Calculated results with some random noise added

With approximate HSE06, we obtain for the interstitial Mo atom, q = +2 in GeO2 (P42/mnm) (rutile, unpaired electrons: 2) a migration enthalpy (along [0 0 1]) of 1.82 eV.

Calculations on a nearest-neighbor pair of Nb in place of one Zr atom and substitutional Mg on the Zr sublattice in monoclinic ZrO2 with approximate HSE06 (remark: the host may rearrange around Mg_Zr–Nb_Zr(+1)) yield a defect-pair binding energy for Mg_Zr(0) + Nb_Zr(+1) → Mg_Zr–Nb_Zr(+1) of 0.09 eV.

With approximate HSE06, we obtain for S on the O site paired with a missing O atom in β-Ga2O3 a binding energy (positive if they attract) (between neutral defects) of 0.14 eV.

Calculations on Ga on the Zn sublattice in the first coordination shell of a single In vacancy in crystalline InGaZnO4, with Ga and Zn ordered in rows with approximate HSE06 (remark: Ga_Zn–v_In(+2) can rearrange into a lower defect; the host may rearrange around Ga_Zn–v_In(+2); a lower state of Ga_Zn–v_In(+2) may be missing; the host may rearrange around Ga_Zn–v_In(+1); Ga_Zn–v_In can rearrange into a lower defect) yield a position of the +2/+1 level above the VBM of 0.14 eV.